Estimated by a model fitted to DFT

| formula | theory | ideal work of separation [J m⁻²] |
|---|---|---|
| TiSi2(010) [Cmcm]/antifluorite Ir2P(110) stack | ML-r2SCAN+rVV10 | 3.85 |